A machine-learned model estimated all of the following values to approximate the stated functional; they are not calculations or measurements. Some random noise has been added.

With ML-r2SCAN, the impurity-modified work of separation for the interface between In(101) and C-terminated W2C(110) containing 7.5 atoms of B per square nanometre (remark: not checked against measurements) is about 0.8 J/m^2.
Based on ML-HSE06, the association energy for neutral defects (energy cost of separating the pair) for an Au–F defect pair (AuW–FSe) in 2H-WSe₂ is estimated at 2.54 eV.
Within ML-HSE06, the attachment energy (one extra neutral interstitial joining a neutral cluster, positive if bound) for diamond cubic Si (Fd-3m) containing one H atom in an interstitial position attached to the vacancy-centred GeV cluster comes to 2.60 eV.
The relaxed adhesion energy (work per area to split the interface, minimized over which surface keeps the impurity) for Pt(001) on SrF2(111) with O at 0.20 monolayer coverage between them (remark: not checked against measurements), according to ML-r2SCAN, is 0.28 J/m^2.
Within the ML-r2SCAN approximation, the work of adhesion (energy per area to part the interface into relaxed surfaces, leaving the impurity where the energy is lower) for an interface holding H at a dose of 1.2e15 cm^-2 between Ca(111) and B-terminated W2B(001) (remark: not checked against measurements) takes the value about 1.0 J/m^2.
The ML-r²SCAN+rVV10 prediction for the relaxed film-substrate work of separation of Ag(111) bonded to NiSi2(111) with a sheet density of 4.0e14 Mg atoms per cm² in between (remark: this method has passed no lab check, and failed one on pairs that react) is 1.7 J/m^2.
Entry for a substitutional zirconium atom next to a silver interstitial (Zr_Ge–Ag_i) in Ge: ML-HSE06 binding energy (positive if they attract) (between neutral defects) = about 2.3 eV.
If you need the complex binding energy (neutral pair from neutral constituents, energy cost of separating the pair) for interstitial Cl next to interstitial Li in cubic Sc2O3 (Ia-3), ML-HSE06 gives 4.3 eV.
With ML-r2SCAN, the segregation energy (minimum dopant energy over interface sites minus its energy within the semiconductor) for the Pd interstitial at the interface of SiGe(100) with an overlayer of NiGa (remark: an idealized interface) is -1.7 eV.
Estimated relaxed adhesion energy (work per area to split the interface, minimized over which surface keeps the impurity) for CuZn(110) in contact with TaSi2(11-21) across an interface containing 9.6 N atoms per square nanometre (remark: not checked against measurements) (ML-r2SCAN): 0.7 J/m^2.
Here the relaxed adhesion energy (work per area to split the interface, minimized over which surface keeps the impurity) for CoAl(110)/C54-structured TiSi2(001) with F at 6.4 atoms per nm² between film and substrate (remark: this method has passed no lab check, and failed one on pairs that react) is given by ML-r²SCAN+rVV10 as 1.5 J/m^2.
The short answer is that the ML-HSE06 association energy (neutral defects, positive = bound) for N on Si's site next to interstitial Al in zinc-blende SiGe (F-43m, an ordered alloy) is about 3.0 eV.
System: the TiN(001)/PtSi(011) interface after the addition of 3.4 B atoms per square nanometre (remark: this method has passed no lab check, and failed one on pairs that react); functional: ML-r²SCAN+rVV10; work of adhesion (energy per area to part the interface into relaxed surfaces, leaving the impurity where the energy is lower): 2.4 J/m^2.
When a Na–Na defect pair (Na_Si–Na_i) in silicon-I is treated with ML-HSE06, the pairing energy (> 0 is attractive) for neutral defects is 1.9 eV.
For the binding energy (positive if they attract) (between neutral defects) of the Y<sub>Ga</sub>–v<sub>In</sub> center in indium gallium zinc oxide InGaZnO<sub>4</sub> (P2/m, no. 10, chemically ordered alloy), ML-HSE06 yields -0.50 eV.
For a substitutional arsenic impurity at the oxygen site complexed with interstitial tungsten (As_{O}–Wᵢ) in cubic scandium(III) oxide, the pairing energy (positive if bound) for neutral defects expected from ML-HSE06 is about 3.4 eV.
